{"formula": "VPt3/H-terminated diamond(001) stack", "xc": "ML-r²SCAN", "areal energy density of the interface [J m⁻²]": 2.07}